Machine-learning estimates, not calculations

crystal & symmetry & case & theory & result \\
\hline
antiferrodistortive strontium titanium trioxide & - & Cu(i)–P(O) center & surrogate hybrid DFT (HSE06) & complex binding energy (> 0 is attractive) for P(O)^{5+} + Cu(i)^{+} -> (P(O)–Cu(i))^{6+} 0.26 eV \\
zinc-blende indium monophosphide & #216 & F(i)–C(P) center & surrogate hybrid DFT (HSE06) & complex binding energy (> 0 is attractive) for n-type limit, EF = Ec -0.25 eV \\
wurtzite zinc monoxide & #186 & Mg(Zn)–Mg(Zn) center & ML-predicted hybrid DFT (HSE06) & complex binding energy (> 0 is attractive) for neutral defects -0.01 eV \\
diamond cubic Si & Fd-3m & interstitial Li next to interstitial Si & ML-predicted hybrid DFT (HSE06) & complex binding energy (> 0 is attractive) for Li(i)^{+} + Si(i)^{2+} -> (Li(i)–Si(i))^{3+} -0.4 eV \\
hexagonal boron nitride & - & Si(B)–Ga(B) center & ML-predicted hybrid DFT (HSE06) & complex binding energy (> 0 is attractive) for Ga(B)^{0} + Si(B)^{0} -> (Ga(B)–Si(B))^{0} 0.27 eV \\
baddeleyite-type hafnium(IV) oxide & - & Ti(Hf)–Hf(O) center & ML-predicted hybrid DFT (HSE06) & complex binding energy (> 0 is attractive) for Hf(O)^{2+} + Ti(Hf)^{0} -> (Hf(O)–Ti(Hf))^{2+} 1.93 eV \\
C (carbon) & #227 & K(i)–P(C) center & ML-estimated hybrid DFT (HSE06) & complex binding energy (> 0 is attractive) for P(C)^{0} + K(i)^{+} + e⁻ -> (P(C)–K(i))^{0} 1.08 eV \\
rhombohedral lanthanum aluminium oxide & #167 & W(Al)–Re(La) center & ML-estimated hybrid DFT (HSE06) & complex binding energy (> 0 is attractive) for Re(La)^{+} + W(Al)^{3+} -> (Re(La)–W(Al))^{4+} 0.08 eV \\
quartz (silicon(IV) oxide) & #154 & P(O)–As(O) center & ML-estimated hybrid DFT (HSE06) & complex binding energy (> 0 is attractive) for As(O)^{+} + P(O)^{+} -> (As(O)–P(O))^{2+} 2.23 eV \\
β-gallium sesquioxide & - & Li(i)–Na(Ga) center & estimated hybrid DFT (HSE06) & complex binding energy (> 0 is attractive) for Na(Ga)^{-} + Li(i)^{+} -> (Na(Ga)–Li(i))^{0} 0.89 eV \\
beta-Si3N4 & P63/m & La on Si's site next to O on N's site & ML-hybrid DFT (HSE06) & complex binding energy (> 0 is attractive) for n-type limit, EF = Ec -0.35 eV \\
wurtzite gallium mononitride & - & vanadium in an interstitial position neighboring a tungsten atom occupying a gallium lattice site & ML-estimated hybrid DFT (HSE06) & complex binding energy (> 0 is attractive) for neutral defects 1.59 eV \\
4H-carborundum & #186 & Ga(Si)–Bi(C) center & ML-hybrid DFT (HSE06) & complex binding energy (> 0 is attractive) for neutral defects 3.18 eV \\
sapphire (aluminum(III) oxide) & - & Fe(Al)–C(O) center & ML-hybrid DFT (HSE06) & complex binding energy (> 0 is attractive) for C(O)^{3+} + Fe(Al)^{0} -> (C(O)–Fe(Al))^{3+} 1.52 eV \\
zinc-blende ZnTe & - & N(Te)–Ga(Zn) center & ML-predicted hybrid DFT (HSE06) & complex binding energy (> 0 is attractive) for Ga(Zn)^{+} + N(Te)^{-} -> (Ga(Zn)–N(Te))^{0} 0.6 eV \\
monoclinic zirconium(IV) oxide & - & Nb(Zr)–Cu(Zr) center & estimated hybrid DFT (HSE06) & complex binding energy (> 0 is attractive) for n-type limit, EF = Ec -0.34 eV \\
hexagonal lanthanum sesquioxide & - & Sr(La)–Cl(O) center & surrogate hybrid DFT (HSE06) & complex binding energy (> 0 is attractive) for neutral defects 4.89 eV \\
zinc-blende SiGe & - & vanadium atom occupying a silicon lattice site neighboring a gallium atom occupying a silicon lattice site, alloy in an ordered configuration & ML-predicted hybrid DFT (HSE06) & complex binding energy (> 0 is attractive) for n-type limit, EF = Ec -0.25 eV \\
cubic gallium monoarsenide & - & O(As)–Hf(Ga) center & estimated hybrid DFT (HSE06) & complex binding energy (> 0 is attractive) for neutral defects 1.63 eV \\
rutile SnO2 & P42/mnm & W on Sn's site next to interstitial Mn & surrogate hybrid DFT (HSE06) & complex binding energy (> 0 is attractive) for n-type limit, EF = Ec 0.76 eV \\
diamond-cubic germanium & #227 & Ge(i)–B(Ge) center & ML-hybrid DFT (HSE06) & complex binding energy (> 0 is attractive) for B(Ge)^{-} + Ge(i)^{2+} -> (B(Ge)–Ge(i))^{+} 1 eV \\
CuAu-I ordered GaInAs2 & #115 & Sn(In)–Hf(In) center, alloy in an ordered configuration & ML-hybrid DFT (HSE06) & complex binding energy (> 0 is attractive) for Hf(In)^{+} + Sn(In)^{+} -> (Hf(In)–Sn(In))^{2+} -0.27 eV \\
hafnon (hafnium(IV) silicate) & - & Zr(Si)–Ni(Hf) center & ML-predicted hybrid DFT (HSE06) & complex binding energy (> 0 is attractive) for p-type limit, EF = Ev 0.37 eV \\
2H-moly disulfide & - & N(i)–Cl(S) center & ML-predicted hybrid DFT (HSE06) & complex binding energy (> 0 is attractive) for Cl(S)^{0} + N(i)^{-} -> (Cl(S)–N(i))^{-} 0.51 eV \\
cubic zinc monosulfide & - & Co(i)–Mg(Zn) center & ML-hybrid DFT (HSE06) & complex binding energy (> 0 is attractive) for Mg(Zn)^{0} + Co(i)^{2+} -> (Mg(Zn)–Co(i))^{2+} 0.1 eV \\
HfZrO4 (hafnium zirconate) & #7 & V(O)–Al(Hf) center, alloy in an ordered configuration & ML-estimated hybrid DFT (HSE06) & complex binding energy (> 0 is attractive) for neutral defects 3.54 eV \\
2H-tungsten(IV) selenide & #194 & F(i)–Cu(i) center & ML-predicted hybrid DFT (HSE06) & complex binding energy (> 0 is attractive) for neutral defects 1.79 eV \\
rutile titanium(IV) oxide & - & Mg(Ti)–Ag(Ti) center & surrogate hybrid DFT (HSE06) & complex binding energy (> 0 is attractive) for neutral defects 0.57 eV \\
w-aluminium nitride & - & Sb(Al)–Ba(Al) center & surrogate hybrid DFT (HSE06) & complex binding energy (> 0 is attractive) for neutral defects 2.78 eV \\
wurtzite BeO & P63mc & Li on Be's site next to interstitial F & ML-predicted hybrid DFT (HSE06) & complex binding energy (> 0 is attractive) for EF = Ev + Eg/2 -0.19 eV \\